Estimates, from a fitted model

compound | ML-estimated lattice thermal conductivity [W/(m K)]
Bi₂CaS₄: 1.19
SnFeTa: 5.9
Pt₀.₉₉Mn₀.₀₁Sb₂: 6.3
BiAsS (Pnma, orthorhombic): 0.88
MnYTe₄: 1.56
Y₀.₂₇Pr₀.₆₃Ru₄Sb₁₂: 1.53
SnSbTe3: 0.57
Sr₁₁P₁₀: 3.24
Cu2AsTe3: 3.62
TaAlOs2: 14.2
ZrCo₀.₉₂Ir₀.₀₈Sb: 10.6
Ta0.81Rh0.5Co0.5Sb: 2.66
Ag₂BeSiS₄: 0.89
CdGaCuSe3: 2.86
As₁₂ErOs₄: 3.49
Ca5In2Bi6: 0.86
Cd₂.₉Hg₀.₁As₂: 0.62
Cu₃Hf₄TbSb₆As₂: 2.06
HfYSb: 6.0
Eu21Mg4Bi18 (C2/m): 1.05
Pb₂Cd₂Ca: 1.27
Er₂NaSe₃: 3.31
Gd₂Si₅Os₃: 6.2
CrTe2Cu (I-42d): 1.68